# A fitted model's guesses for possibly hypothetical materials (not calculations)

Ni2PdAl3 in P4/mmm, no. 123 was studied in ML-r²SCAN, where its plasma energy equals 6.90 eV.

SnV4O12 in P213, no. 198 was studied in ML-r2SCAN+U, where its E_f equals -2.23 eV/atom.

Within ML-r2SCAN+rVV10, the Ba5Bi3(10-11) surface in P63/mcm, no. 193 is found to have a workfunction of 2.62 eV.

Within ML-HSE, O at the N position in Mg3WN4 in Pmn21, no. 31 (remark: further charges may be stable) is found to have a transition level ε(+/0) measured from the VBM of 3.77 eV.

Within ML-r²SCAN, ZnSiB14 in Pnma, no. 62 is found to have an E_f of 0.03 eV/atom.

Within ML-r2SCAN+rVV10, without spin-orbit coupling, averaged at 300 K, over all directions, Cs2Ge2Se5 in P-43m, no. 215 is found to have a direction-averaged hole mass of 4.4 mₑ.

Within ML-r²SCAN, the YCrFe11(100) surface in Imm2, no. 44 is found to have a CO adsorption energy (r2SCAN) of -2.26 eV.

crystalline Nb3W/zirconia was studied in ML-r²SCAN (remark: a learned potential made the glass; this method failed a lab check), where its effective work function equals 3.72 eV.

A neutral Sc vacancy defect in Sc4GeP3 in I4/mmm, no. 139 (scandium chemical potential at its upper limit) was studied in ML-r2SCAN+rVV10, where its ΔEf equals 5.76 eV.

Within ML-r²SCAN, Zr3Co3AlSi2 in P-62m, no. 189 is found to have a compression modulus of 152 GPa.

Within ML-r2SCAN+rVV10, C11H13BrO in P21, no. 4 is found to have a hole effective mass mp* of 8.4 mₑ.

an In0.25Al0.75As0.4375P0.5625/Mg0.6875Zn0.3125Se heterostructure, strained to GaAs0.5P0.5 (001) was studied in ML-HSE06+SOC (remark: this method failed a lab check), where its valence band step from Zn0.3125Mg0.6875Se to In0.25Al0.75As0.4375P0.5625 equals 0.90 eV.

a Bi0.5Y0.5ScO3/Sr0.5Pb0.5Sn0.5Ti0.5O3 heterostructure, strained to YInO3 (001) was studied in an ML model of a dielectric-dependent hybrid+SOC (remark: this method failed a lab check), where its conduction band step from Y0.5Bi0.5ScO3 to Sr0.5Pb0.5Sn0.5Ti0.5O3 equals -0.55 eV.

Ca6Ir3Pd2AuN3 in P4/mmm, no. 123 was studied in ML-r2SCAN, quasi-harmonic to first order, where its r²SCAN orientation-averaged coefficient of linear thermal expansion at 300 K equals 11.2 10⁻⁶/K.

Within ML-r2SCAN+rVV10, Ca3Ce2HfAs6 in C2/m, no. 12 is found to have a hole effective mass mp* of 0.96 mₑ.

the CsK12Cu3TeO3(011) surface in C2221, no. 20 was studied in ML-r²SCAN, where its γ_surf equals 0.14 J m⁻².

Within ML-HSE, Se74Sb9Ge9Ga8 glass (remark: a learned potential made the glass) is found to have an estimated Eg excluding tail states of 1.93 eV.

Ba at the Cs position in Cs2KErCl6 in Fm-3m, no. 225 was studied in ML-r2SCAN+rVV10 with HSE06 band edges (remark: further charges may be stable; 4f levels left out), where its transition level ε(+/0) measured from the VBM equals 5.70 eV.

amorphous Si78Ca22 oxynitride with 60% N was studied in ML-r2SCAN+rVV10 (remark: a learned potential made the glass), where its E equals 143 GPa.

W80Ta14Si6 glass was studied in ML-r²SCAN (remark: a learned potential made the glass; the modulus is about 15% above a fully relaxed glass's), where its E equals 220 GPa.

Within ML-r²SCAN, Zn0.47Sn0.28In0.25O1.405 glass (remark: a learned potential made the glass) is found to have a static dielectric constant of 14.9.

Within ML-r²SCAN, Ra3SrPa4O14 in Fd-3m, no. 227 is found to have an average lattice thermal conductivity κL at 300 K without isotope scattering (Boltzmann transport equation, r2SCAN) of 2.40 W/m·K.

Within ML-r²SCAN, Ni2NbP in P63/mmc is found to have a shear modulus μ of 100 GPa.

Within ML-HSE, B on the P site in Cr2B9P13 in P3m1, no. 156 (remark: further charges may be stable) is found to have a transition level ε(+/0) measured from the VBM of 0.14 eV.